Within ML-r2SCAN+rVV10, Nb2AgSe4 (2L) (remark: this method failed a lab check) is found to have an ideal work of separation of 0.413 J m-2.

Within ML-r2SCAN+rVV10, the (0 1 0) surface of Nb3AlBiP (No. 6) is found to have a γ_surf of 1.75 J m-2.

Within ML-r2SCAN+rVV10, SnGeTe2 (No. 26) is found to have a bulk elastic modulus of 24.9 GPa.

Within ML-HSE06 with spin–orbit coupling, In0.125Al0.375Ga0.5N/AlN, pseudomorphic on ZnO(0001) (remark: this method failed a lab check) is found to have an E_c(AlN) - E_c(In0.125Al0.375Ga0.5N) of 1.25 eV.

Within ML-DFT (r2SCAN), the (1 0 0) surface of YB6 (No. 221) is found to have a work function Φ of 4.10 eV.

Ti2Mn3SiGe4Pd4 (Cm) was studied in ML-DFT (r2SCAN), where its enthalpy of formation equals -0.47 eV atom⁻¹.

Within ML-r2SCAN+rVV10, amorphous Si0.79Ge0.14Al0.07O0.605N0.907 (remark: a learned potential made the glass) is found to have a mass density (ρ) of 3.10 g/cm3.

Li_Sr in BaSrCu2S3 (No. 5) was studied in ML-r2SCAN with HSE06 band edges (remark: further charges may be stable), where its (0/−) acceptor level above the valence band equals 0.19 eV.